{"compound": "C12H8Ag3N3O7", "space_group": "P-1", "method": "ML-r²SCAN+rVV10", "bulk/shear modulus ratio": 2.84}
{"compound": "tetragonal Mg2Ge9Fe", "space_group": "P4/mmm", "method": "ML-r²SCAN", "bulk/shear modulus ratio": 2.09}
{"compound": "La14FeCo3B7Pd7", "space_group": "P21/m", "method": "ML-r²SCAN", "bulk/shear modulus ratio": 2.67}
{"compound": "monoclinic Na3Bi(PO4)2", "space_group": "C2/m", "method": "ML-r²SCAN", "bulk/shear modulus ratio": 2.10}
{"compound": "tetragonal Pd14AgSn", "space_group": "P4/mmm", "method": "ML-r²SCAN", "bulk/shear modulus ratio": 3.75}
{"compound": "tetragonal FeScOSe", "space_group": "P4/nmm", "method": "ML-r²SCAN", "bulk/shear modulus ratio": 2.40}
{"compound": "Ca3Ti2O7", "space_group": "Imm2", "method": "ML-r²SCAN", "bulk/shear modulus ratio": 1.86}
{"compound": "Ni2Rh2ZnSi", "space_group": "P4mm", "method": "ML-r²SCAN", "bulk/shear modulus ratio": 2.74}